## Pt9CrTi2 (space group P4/mmm)
ML-r2SCAN results
predicted energy band gap: 0.00 eV

## (001) PtNi surface (space group Pmma)
ML-r2SCAN results
E_vac − E_F: 5.06 eV

## Al32.5B2.8Li2.8Si2.4O59.3 glass
ML-r2SCAN results
remark: a learned potential made the glass
static relative permittivity ε_r: 7.8

## CaBa2S3 (space group Immm)
ML-HSE06 with spin-orbit coupling results
predicted energy band gap: 2.97 eV

## (01-12) HgSb2S surface (space group R3m)
ML-r2SCAN+rVV10 results
specific surface energy: 0.33 J/m2

## K4IrCuSn9 (space group I4mm), interstitial K
ML-HSE06 results
remark: further charges may be stable
charge-state transition level (0/-) referenced to the VBM: 1.20 eV

## CdGa–a-ZrO2 interface
ML-r2SCAN results
remark: a learned potential made the glass
unrelaxed work of separation: 0.65 J/m2

## cubic InAs(111)A on a trigonal ZrS2(0001) substrate
ML-r2SCAN+rVV10 results
remark: this method failed a lab check
interfacial work of separation: 0.42 J/m2